Estimates for ideal, clean interfaces

hexagonal NiSb(101̄0)/ZrSi2-type HfGe₂(001) by estimated r²SCAN+rVV10 → work of separation 1.3 J m⁻²
Immm Nb3B4(001) on P-3m1 SnSe2(0001) by estimated r²SCAN+rVV10 (remark: this method failed a lab check: work of separation) → work of separation 3 J m⁻²
Pm-3m SrTl(100) on Fm-3m Ag(100) by estimated r²SCAN+rVV10 → work of separation 1.88 J m⁻²
Fm-3m NbN(100) on Pm-3m YAg(110) by estimated r²SCAN+rVV10 → work of separation 2.13 J m⁻²
tetragonal Sn(100)/orthorhombic ScGe(010) by estimated r²SCAN+rVV10 → work of separation 1.53 J m⁻²
P42/mnm CoGa3(100) on Fd-3m Ge(100) by estimated r²SCAN+rVV10 (remark: this method failed a lab check: work of separation) → work of separation 1.9 J m⁻²
tetragonal ZnGeP₂(100)/palmierite-type Ba₃P₂O₈(011̄5) by estimated r²SCAN+rVV10 → work of separation 0.6 J m⁻²
cubic MgAg(110)/hexagonal InGaO₃(101̄2) by estimated r²SCAN+rVV10 (remark: this method failed a lab check: work of separation) → work of separation 2.21 J m⁻²
cubic Ir(110)/trigonal Tm₂O₂S(0001) by estimated r²SCAN+rVV10 (remark: this method failed a lab check: work of separation) → work of separation 2.06 J m⁻²
pyrochlore Bi₂Ru₂O₇(111)/B2 VTc(111) by estimated r²SCAN+rVV10 → work of separation 3.69 J m⁻²
Nb(110) on CoSi(001) (FeSi structure) by estimated r²SCAN+rVV10 (remark: this method has passed no lab check, and failed one on pairs that react) → work of separation 4.34 J m⁻²
Fm-3m YSb(100) on Pm-3m LaPb3(100) by estimated r²SCAN+rVV10 → work of separation 0.97 J m⁻²
fcc Cu(110)/trigonal AgScSe₂(101̄0) by estimated r²SCAN+rVV10 (remark: this method failed a lab check: work of separation) → work of separation 1.58 J m⁻²
ZrSi2-type HfGe₂(001)/tetragonal SnO(001) by estimated r²SCAN+rVV10 (remark: this method failed a lab check: work of separation) → work of separation 0.81 J m⁻²
fcc Au(100)/cubic ZrRh₃(100) by estimated r²SCAN+rVV10 → work of separation 3.79 J m⁻²
CsCl-type ThTe(110)/rhombohedral NaHoS₂(101̄4) by estimated r²SCAN+rVV10 (remark: this method failed a lab check: work of separation) → work of separation 1.13 J m⁻²